Properties predicted by machine learning for possibly hypothetical materials

Within ML-r2SCAN+rVV10, monoclinic MnSiSe$_4$ (space group P2/m) is found to have a DOS at the Fermi level (SOC included) of 0.16 per eV per atom.
triclinic Ba$_{10}$Zn$_{12}$Ge$_{15}$Pd$_8$Pt$_5$ (space group P1) was studied in ML-r2SCAN, where its ρλ product along the least favorable axis equals 69 ×10⁻¹⁶ Ω m².
The selenium self-interstitial (Se$_\text{i}$) in monoclinic Sr$_5$SeS$_4$ (space group C2/m) (in the growth regime where the defect forms most readily) was studied in ML-r2SCAN with HSE06 band edges (remark: further charges may be stable), where its formation energy in the +1 charge state with the Fermi level at the valence band maximum equals 1.8 eV.
Within ML-r2SCAN shifted to the HSE06 gap, monoclinic NaIn(PO$_4$)F (space group C2/c) is found to have a predicted energy difference ΔE (absorption onset minus band gap) of 0.96 eV.
trigonal MnTiSe$_4$ (space group P-3m1) was studied in ML-r2SCAN+rVV10, where its average volume per atom equals 22 Å3/atom.
Within ML-HSE06, tetragonal YCuOS (space group P4/nmm) is found to have a reflectance R (hν < E$_g$) of 0.17.
AgAl(PO4)(OH) (space group P21/c) was studied in ML-r2SCAN shifted to the HSE06 gap, where its Abbe's number equals 60.
Within ML-HSE06, SbAs3O6 (space group P213) is found to have a net spin moment of 0.00 Bohr magnetons per atom.
Within ML-r2SCAN+rVV10, monoclinic Rb$_3$Y$_2$BiSe$_6$ (space group C2/m) is found to have a phonon contribution to the Helmholtz free energy (T = 100 K) of 13 meV/atom.
trigonal scandium(III) fluoride (space group P-3c1) was studied in ML-r2SCAN, where its α$_{el}$ equals 3.8 Å³ per formula unit.
cubic Co$_3$Al (space group Pm-3m) was studied in ML-r2SCAN, where its 44 component of the elastic stiffness tensor in Voigt notation equals 142 GPa.
orthorhombic Sc$_8$Cu$_4$Si$_5$ (space group Pmmn) was studied in ML-r2SCAN, where its ε$_2$ at 3 eV excluding the intraband (Drude) term equals 11.